Predictions of a model fitted to DFT for possibly hypothetical materials:

Q: What does ML-r2SCAN, quasi-harmonic to first order give for YZrSi$_2$ [#62]?
A: The r2SCAN-calculated average linear thermal expansivity at T = 300 K is 9 10⁻⁶/K.

Task: estimate the ML-r2SCAN meta-GGA result for TiSn [P6/mmm].
Answer: Drude plasma frequency 3.1 eV

Task: estimate the ML model of a dielectric-dependent hybrid + spin-orbit coupling result for the junction between AgTaO$_3$ and Sr$_x$Pb$_{1-x}$HfO$_3$ (x = 0.5), (001) orientation, at the in-plane lattice constant of LaAl$_{0.5}$Ga$_{0.5}$O$_3$ (remark: this method failed a lab check).
Answer: band offset CBM(Sr$_{0.5}$Pb$_{0.5}$HfO$_3$) − CBM(AgTaO$_3$) 1.0 eV

Task: estimate the ML-r2SCAN meta-GGA result for BaAuMg [#62].
Answer: estimated band gap 0.0 eV

Q: What does ML-r2SCAN+rVV10 with HSE06 band edges give for an antifluorite Li$_2$O(111)/cubic PbS(100) stack?
A: The band offset VBM(Li$_2$O) − VBM(PbS) is -1.4 eV.

Q: What does ML-HSE06 + spin-orbit coupling give for In0.3125Ga0.6875As0.75Sb0.25/InAs on InP(001) (remark: this method failed a lab check)?
A: The band offset VBM(In$_{0.3125}$Ga$_{0.6875}$As$_{0.75}$Sb$_{0.25}$) − VBM(InAs) is 0.1 eV.

Q: What does ML-r2SCAN+rVV10 with HSE06 band edges give for F at the S position in Sb$_2$S$_3$ [#166] (at the defect's most favorable μ limit) (remark: further charges may be stable)?
A: The formation energy with the Fermi level at midgap is 0.3 eV.

Task: estimate the ML-r2SCAN with hybrid band edges result for a-AlO$_{0.91}$N$_{0.39}$ on a GaN substrate (remark: a learned potential made the glass; this method failed a lab check).
Answer: conduction band offset (Al$_1$O$_{0.91}$N$_{0.39}$ relative to GaN) 2.0 eV

Q: What does ML-r2SCAN meta-GGA give for Bi$_2$MgHfTe$_6$ [#146]?
A: The static dielectric constant ε$_0$ is 39.

Q: What does ML-r2SCAN+rVV10 give for the (11-20) surface of Mg3H4O [P-3m1]?
A: The ionisation energy is 5.5 eV.

Q: What does an ML model of a dielectric-dependent hybrid + spin-orbit coupling give for the junction between β-(Al$_x$Ga$_{1-x}$)$_2$O$_3$ (x = 0.75) and β-Al$_2$O$_3$, (010) orientation, at the in-plane lattice constant of β-In$_{0.25}$Ga$_{1.75}$O$_3$ (remark: this method failed a lab check)?
A: The band offset CBM(β-Al$_2$O$_3$) − CBM(β-Al$_{1.5}$Ga$_{0.5}$O$_3$) is 0.6 eV.

Q: What does ML-r2SCAN meta-GGA give for melt-quenched amorphous (ZrO$_2$)$_{0.5}$(Y$_2$O$_3$)$_{0.25}$(SiO$_2$)$_{0.25}$ (remark: a learned potential made the glass)?
A: The DC dielectric constant is 17.

Q: What does ML-r2SCAN+rVV10 give for the (001) surface of C4H8AsOPS2 [P-1]?
A: The surface energy per unit area is 0.1 J/m2.

Q: What does an ML model of a dielectric-dependent hybrid + spin-orbit coupling give for the junction between LaScO$_3$ and Ba$_x$Ca$_{1-x}$HfO$_3$ (x = 0.5), (001) orientation, at the in-plane lattice constant of SrTiO$_3$ (remark: this method failed a lab check)?
A: The band offset CBM(Ba$_{0.5}$Ca$_{0.5}$HfO$_3$) − CBM(LaScO$_3$) is -0.8 eV.

Task: estimate the ML-r2SCAN meta-GGA result for a (221)-oriented V$_3$Nb surface [#223].
Answer: electron work function 3.9 eV

Q: What does ML-RPBE give for a (134)-oriented CoIn surface [#63]?
A: The electron work function is 4.1 eV.